Estimates, from a fitted model

# ML-estimated H_V [HV]; ML-estimated Young's modulus [GPa]; ML-estimated heat of formation [eV per atom]
intermetallic LuIr2Pt2 is 466, 245, -0.64
Ni2Bi2Te2S3 is 152, 58, -0.35
EuGdTlS3 is 182, 66, -1.90
intermetallic CeCrAg4 is 239, 74, -0.06
Ti2ZrMnRh2In3 is 517, 151, -0.51
Si2Fe0.8Co0.2 (space group Fm-3m, No. 225) is 1182, 253, -0.31
InPdSe (indium palladium selenide) is 291, 76, -0.54
intermetallic AgIn4Au (space group P2/c, No. 13) is 169, 49.2, -0.16
intermetallic Rb6ZnSn2 is 80, 13.4, -0.23
Al2FeS4 is 383, 78, -1.15
Ta0.99Re0.01 is 124, 184, -0.03
TbNi3O (terbium nickel oxide) is 620, 167, -1.13
intermetallic Hf3Co4Pb4 is 516, 136, -0.21
EuAu2 is 184, 63, -0.75
Ti0.75V0.25C (titanium vanadium carbide) is 3353, 476, -0.87
Mn0.03Fe2.01Mo2.7416W0.2384O8 is 645, 155, -1.87